Compound	Functional	Remark	Valence band lineup (first layer measured from the second layer) [eV]
interface of CdTe with HgxCd1−xTe (x = 0.125) grown on CdTe(001)	ML-HSE06 with spin–orbit coupling	this method failed a lab check	-0.07
interface of In0.4375Al0.4375Ga0.125Sb with AlAs1−xSbx (x = 0.9375) grown on AlSb(001)	ML-HSE06 with spin–orbit coupling	this method failed a lab check	0.38
interface of HgxMg1−xSe (x = 0.5) with InAs grown on ZnTe(001)	ML-HSE06 with spin–orbit coupling	this method failed a lab check	-0.78
In0.4375Al0.5625As/In0.125Ga0.875As0.875P0.125 on GaAs(001)	ML-HSE06 with spin–orbit coupling	this method failed a lab check	-0.15
Si0.78125Ge0.21875/Sn on Si0.75Ge0.25(001)	ML-HSE06 with spin–orbit coupling	this method failed a lab check	-0.90
interface of GaAs1−xSbx (x = 0.9375) with ZnTe grown on InP(001)	ML-HSE06 with spin–orbit coupling	this method failed a lab check	0.77
interface of In0.4375Al0.5625As0.875Sb0.125 with Zn0.5Cd0.5S0.125Se0.4375Te0.4375 grown on AlSb(001)	ML-HSE06 with spin–orbit coupling	this method failed a lab check	0.40
interface of InAs1−xPx (x = 0.25) with AlAs1−xSbx (x = 0.4375) grown on InAs(001)	ML-HSE06 with spin–orbit coupling	this method failed a lab check	-0.08
interface of AlAs1−xPx (x = 0.3125) with GaAs1−xSbx (x = 0.0625) grown on Ge(001)	ML-HSE06 with spin–orbit coupling	this method failed a lab check	-0.78
interface of CdxMg1−xSe (x = 0.8125) with In0.5Al0.5As0.5Sb0.5 grown on Al0.125Ga0.875Sb(001)	ML-HSE06 with spin–orbit coupling	this method failed a lab check	-1.15
interface of MgS1−xSex (x = 0.5) with AlAs grown on AlAs0.8125P0.1875(001)	ML-HSE06 with spin–orbit coupling	this method failed a lab check	-1.68
interface of InxGa1−xAs (x = 0.3125) with InxAl1−xAs (x = 0.5) grown on InP(001)	ML-HSE06 with spin–orbit coupling	this method failed a lab check	0.35
interface of HgxMg1−xS (x = 0.3125) with In0.6875Al0.0625Ga0.25As0.6875Sb0.3125 grown on GaAs(001)	ML-HSE06 with spin–orbit coupling	this method failed a lab check	-2.18
interface of GaAs1−xSbx (x = 0.0625) with ZnxMg1−xSe (x = 0.125) grown on AlP0.6875Sb0.3125(001)	ML-HSE06 with spin–orbit coupling	this method failed a lab check	1.76
Al0.0625Ga0.9375As0.4375Sb0.5625/In0.8125Ga0.1875As0.4375Sb0.5625 on InP(001)	ML-HSE06 with spin–orbit coupling	this method failed a lab check	-0.31
interface of AlxGa1−xN (x = 0.875) with InxAl1−xN (x = 0.125) grown on AlN(0001)	ML-HSE06 with spin–orbit coupling	this method failed a lab check	-0.33